{"compound": "Ba2CaGa2Se6", "space_group": "I4/mmm", "method": "ML-r2SCAN shifted to the HSE06 gap", "refractive index nc at 589 nm": 2.6}
{"compound": "RbMgF3", "space_group": "Pm-3m", "method": "ML-r2SCAN+U", "bandgap pressure coefficient αP [meV/GPa]": 113}
{"compound": "orthorhombic C4Hf3Mo", "space_group": "Cmmm", "method": "ML-r2SCAN", "ρ0 × λ [×10⁻¹⁶ Ω m²]": 19}
{"compound": "tetragonal CaK2Sb2Yb", "space_group": "P-4m2", "method": "ML-r2SCAN+rVV10 shifted to the HSE06 gap", "direct absorption onset at α = 1 μm⁻¹ [eV]": 1.9}